Estimated by a model fitted to DFT

surrogate r²SCAN+rVV10 run on hexagonal AuSn(10-11) on an orthorhombic Na2PtO2(010) substrate (remark: this method failed a lab check: work of separation) finished: W_sep = 1 J m-2
surrogate r²SCAN+rVV10 run on Pm-3m MgAg(100) on Fd-3m HfMo2(100) finished: W_sep = 3.1 J m-2
surrogate r²SCAN+rVV10 run on orthorhombic Cu2CdGeS4(010) on a trigonal MgI2(01-11) substrate finished: W_sep = 0.3 J m-2
surrogate r²SCAN+rVV10 run on cubic AuZn(110) on a cubic HfRu(100) substrate finished: W_sep = 3.5 J m-2
surrogate r²SCAN+rVV10 run on Mg(0001) on Mo2N(100) (anti-anatase structure) (remark: this method has passed no lab check, and failed one on pairs that react) finished: W_sep = 2.3 J m-2
surrogate r²SCAN+rVV10 run on orthorhombic Pb3O4(110) on a hexagonal BeO(10-10) substrate finished: W_sep = 0.5 J m-2
surrogate r²SCAN+rVV10 run on cubic SiC2N4(100) on a cubic YNiBi(110) substrate finished: W_sep = 1.1 J m-2
surrogate r²SCAN+rVV10 run on CsCl-type PrHg(100) on a cubic LuMg(110) substrate finished: W_sep = 2 J m-2